Surrogate-model predictions for known or invented materials

Ho2Ni2Pb (Cmmm) / ML-r²SCAN / interband part of Im ε(ω) at a photon energy of 1.5 eV 20.0
Pu2Mg3Sc2Al3Rh2 (P6_3/mmc) / ML-r²SCAN / interband part of Im ε(ω) at a photon energy of 1.5 eV 27.1